Machine-learning estimates for possibly hypothetical materials.

We ran ML-r2SCAN with hybrid band edges, after melting in r2SCAN on amorphous SiO2 on InGaAs2 (remark: this method failed a lab check) and found that its conduction band offset (CBO, the insulator minus the semiconductor) is 4.6 eV.